Machine-learning estimates, not calculations

Compound	Symmetry	System	Method	Remark	Result
Si2N2O	Cmc21	Mg on Si's site next to interstitial vanadium (V, which isn't a vacancy)	surrogate HSE06	shallow levels aren't counted	charge-state transition level (+/0) referenced to the VBM 1.83 eV
orthorhombic HfO<sub>2</sub>	Pca2<sub>1</sub>, no. 29	indium at the hafnium position next to hydrogen at an interstitial site (In<sub>Hf</sub>–H<sub>i</sub>)	surrogate HSE06	-	pairing energy (isolated defects minus complex) for In<sub>Hf</sub>′ + H<sub>i</sub><sup>•</sup> -> (In<sub>Hf</sub>–H<sub>i</sub>)<sup>×</sup> 0.4 eV
beta-Ga<sub>2</sub>O<sub>3</sub>	C2/m, no. 12	nitrogen at the oxygen position next to phosphorus at the gallium position (N<sub>O</sub>–P<sub>Ga</sub>)	ML-HSE06	-	pairing energy (isolated defects minus complex) for Fermi level in the middle of the gap 1.2 eV
β-Si<sub>3</sub>N<sub>4</sub>	P6<sub>3</sub>/m, no. 176	rhenium at the silicon position next to a silicon vacancy (Re<sub>Si</sub>–V<sub>Si</sub>)	ML-estimated HSE06	-	pairing energy (isolated defects minus complex) for neutral pair from neutral constituents 4.16 eV
alpha-Al<sub>2</sub>O<sub>3</sub>	-	gallium at the aluminum position next to lanthanum at the aluminum position (Ga<sub>Al</sub>–La<sub>Al</sub>)	ML-HSE06	shallow levels aren't counted	charge-state transition level (2+/+) under the CBM 7.76 eV
4H-SiC	-	lutetium at the silicon position next to oxygen at an interstitial site (Lu<sub>Si</sub>–O<sub>i</sub>)	surrogate HSE06	-	pairing energy (isolated defects minus complex) for Lu<sub>Si</sub>′ + O<sub>i</sub>′′ -> (Lu<sub>Si</sub>–O<sub>i</sub>)′′′ -0.07 eV
monoclinic ordered Hf<sub>0.5</sub>Zr<sub>0.5</sub>O<sub>2</sub>	Pc, no. 7	boron at the hafnium position next to fluorine at the oxygen position (B<sub>Hf</sub>–F<sub>O</sub>), compositionally ordered alloy	ML-HSE06	-	pairing energy (isolated defects minus complex) for B<sub>Hf</sub>′′′ + F<sub>O</sub>′ -> (B<sub>Hf</sub>–F<sub>O</sub>)′′′′ 0.93 eV
ZnSe	-	chlorine at the selenium position next to antimony at the zinc position (Cl<sub>Se</sub>–Sb<sub>Zn</sub>)	ML-predicted HSE06	-	pairing energy (isolated defects minus complex) for Cl<sub>Se</sub><sup>•</sup> + Sb<sub>Zn</sub><sup>•</sup> -> (Cl<sub>Se</sub>–Sb<sub>Zn</sub>)<sup>••</sup> -0.14 eV